Surrogate-model predictions

compound; functional; remark; work per unit area to separate the interface into two free surfaces [J/m2]
monoclinic SrAl4O7(100) with a cubic LaMg2(111) overlayer; ML-estimated r2SCAN+rVV10; this method failed a lab check: work of separation; 1.17
monoclinic Ni3Sn4(20-1) with a cubic LuIr2(100) overlayer; ML-estimated r2SCAN+rVV10; -; 3.06